Neural-network predictions for known or invented materials (not simulated directly)

At the ML-r²SCAN with HSE06's shift level, amorphous Si90Al10 oxynitride with 66% N (remark: a learned potential made the glass; this method failed a lab check) shows an estimated Tauc gap energy E_T of 4.95 eV.

At the ML-r2SCAN meta-GGA level, the (111) surface of WPd3 (Pmmn) shows a WF of 4.83 eV.

According to ML-r2SCAN meta-GGA, Nd2TiSe4O13 (P63/mmc) has a static dielectric constant of 13.8.

At the ML-r²SCAN+rVV10 level, Ba2GdCl7 (P21/c) shows a CBM effective mass of 48 mₑ.